Estimated by a model fitted to DFT

cubic CoGa(110) covered by cubic YPt₃(110) | ML-predicted r2SCAN+rVV10 | work of separation: 4.1 J/m²
tetragonal Fe₂B(101) covered by orthorhombic AuSn₄(001) | ML-predicted r2SCAN+rVV10 | work of separation: 2.4 J/m²
R3m GeTe(11-20) on I-42d CuBSe2(110) | ML-predicted r2SCAN+rVV10 | work of separation: 0.4 J/m²
Pmmn Cu3Al(100) on F-43m BeS(110) | ML-predicted r2SCAN+rVV10 (remark: this method failed a lab check: work of separation) | work of separation: 0.7 J/m²
hexagonal MoP(101̄1) covered by monoclinic Hf₂Te(001) | ML-predicted r2SCAN+rVV10 | work of separation: 2.2 J/m²
CaFe2O4-type SrY₂O₄(100) covered by cubic CoAl(111) | ML-predicted r2SCAN+rVV10 (remark: this method failed a lab check: work of separation) | work of separation: 1.1 J/m²
Pm-3m FeNi3(110) on Fm-3m BaO(100) | ML-predicted r2SCAN+rVV10 (remark: this method failed a lab check: work of separation) | work of separation: 1.2 J/m²
tetragonal BaO₂(001) covered by orthorhombic CdP₂(100) | ML-predicted r2SCAN+rVV10 | work of separation: 0.5 J/m²